Task: estimate the ML-r²SCAN result for glassy Si0.8Sc0.13La0.07O1.22N0.45 (remark: a learned potential made the glass).
Answer: formation energy per atom (ΔE_f) -2.49 eV/atom

Task: estimate the ML-r²SCAN result for glassy SiO2-Y2O3-La2O3 (16.2 mol% Y2O3 and 13.6 mol% La2O3, balance SiO2) (remark: a learned potential made the glass).
Answer: formation energy per atom (ΔE_f) -3.34 eV/atom

Q: What does ML-r²SCAN+D3 give for glassy S64As17Se10Ga9 (remark: a learned potential made the glass)?
A: The formation energy per atom (ΔE_f) is -0.11 eV/atom.

Q: What does ML-r²SCAN give for glassy Y2O3-Al2O3-SiO2 (31.9 mol% SiO2 and 30.3 mol% Al2O3, balance Y2O3) (remark: a learned potential made the glass)?
A: The formation energy per atom (ΔE_f) is -3.41 eV/atom.

Task: estimate the ML-r²SCAN result for amorphous Al41Ta24Sc22Si13 oxide (remark: a learned potential made the glass).
Answer: formation energy per atom (ΔE_f) -3.17 eV/atom

Task: estimate the ML-r²SCAN+D3 result for glassy Ge43S30Ta15As12 (remark: a learned potential made the glass).
Answer: formation energy per atom (ΔE_f) -0.35 eV/atom

Q: What does ML-r²SCAN+D3 give for glassy Se84Cu16 (remark: a learned potential made the glass)?
A: The formation energy per atom (ΔE_f) is -0.06 eV/atom.

Task: estimate the ML-r²SCAN result for glassy Si0.58Al0.24Y0.18O1.66N0.09 (remark: a learned potential made the glass).
Answer: formation energy per atom (ΔE_f) -3.01 eV/atom